Surrogate-model predictions

ML-predicted r²SCAN+rVV10 gives a TiSi₂(001) [Fddd]/YGe₃(010) stack a work of separation per unit area of 2.43 J/m^2. ML-predicted r²SCAN+rVV10 gives Fm-3m Ir(110) on Fd-3m LiGa(100) a work of separation per unit area of 3.93 J/m^2. ML-predicted r²SCAN+rVV10 predicts that a ScNiSb(110)/ZnSnAs₂(110) stack has a work of separation per unit area of 2.1 J/m^2. ML-predicted r²SCAN+rVV10 predicts that an In(101)/SrTl(110) stack has a work of separation per unit area of 1.25 J/m^2. ML-predicted r²SCAN+rVV10 predicts that a WSi₂(110)/Ag₂ZnSnS₄(001) stack (remark: this method failed a lab check: work of separation) has a work of separation per unit area of 1.27 J/m^2. ML-predicted r²SCAN+rVV10 predicts that a PaN(111)/Ti₂O(011̄1) stack has a work of separation per unit area of 2.8 J/m^2. ML-predicted r²SCAN+rVV10 gives Pa-3 PdAs2(110) on P6/mmm AlB2(10-11) a work of separation per unit area of 1.87 J/m^2. ML-predicted r²SCAN+rVV10 gives Fm-3m LaTe(100) on Fm-3m HfN(100) a work of separation per unit area of 0.98 J/m^2. ML-predicted r²SCAN+rVV10 gives Fm-3m Ag(100) on Pnnm CuSe2(101) a work of separation per unit area of 1.29 J/m^2. ML-predicted r²SCAN+rVV10 predicts that a Cu(100)/KF(100) stack (remark: this method failed a lab check: work of separation) has a work of separation per unit area of 0.32 J/m^2. ML-predicted r²SCAN+rVV10 gives a PtGe(001)/HfMo₂(100) stack a work of separation per unit area of 4.04 J/m^2. ML-predicted r²SCAN+rVV10 gives an YAg(110)/BaTe(100) stack (remark: this method failed a lab check: work of separation) a work of separation per unit area of 0.81 J/m^2. ML-predicted r²SCAN+rVV10 gives Pm-3m BaNbO3(111) on Fm-3m Na2Te(111) (remark: this method failed a lab check: work of separation) a work of separation per unit area of 0.6 J/m^2. ML-predicted r²SCAN+rVV10 predicts that a LaMg(110)/KErTe₂(101̄4) stack (remark: this method failed a lab check: work of separation) has a work of separation per unit area of 1.01 J/m^2. ML-predicted r²SCAN+rVV10 gives a tetragonal YSi₂(103)/Ni₃N(0001) stack a work of separation per unit area of 3.68 J/m^2. ML-predicted r²SCAN+rVV10 gives a TaN(112̄0) [P6̄m2]/GaSb(111)B stack (remark: this method failed a lab check: work of separation) a work of separation per unit area of 2.17 J/m^2. ML-predicted r²SCAN+rVV10 predicts that F-43m AlP(100) on P63mc ZnO(11-20) has a work of separation per unit area of 2.67 J/m^2. ML-predicted r²SCAN+rVV10 predicts that Al(111) on Ta₂C(011̄1) (remark: this method has passed no lab check, and failed one on pairs that react) has an interface separation energy of 3.03 J/m^2. ML-predicted r²SCAN+rVV10 gives a BaO₂(001)/SrBi₂Ta₂O₉(100) stack a work of separation per unit area of 1.04 J/m^2. ML-predicted r²SCAN+rVV10 predicts that a Zr₅Ge₃(101̄0)/tetragonal PbTiO₃(100) stack (remark: this method failed a lab check: work of separation) has a work of separation per unit area of 2.82 J/m^2. ML-predicted r²SCAN+rVV10 gives a Nb₃Te(100)/Ta(110) stack a work of separation per unit area of 3.93 J/m^2. ML-predicted r²SCAN+rVV10 predicts that Os(0001) on Li₂O(110) (remark: this method failed a lab check: a work of adhesion's change between two substrates) has an interface separation energy of 1.39 J/m^2. ML-predicted r²SCAN+rVV10 gives a Sn(100)/SrN₆(001) stack (remark: this method failed a lab check: work of separation) a work of separation per unit area of 0.28 J/m^2. ML-predicted r²SCAN+rVV10 gives an YPt₂(111)/Pd₂Si(0001) stack a work of separation per unit area of 3.38 J/m^2.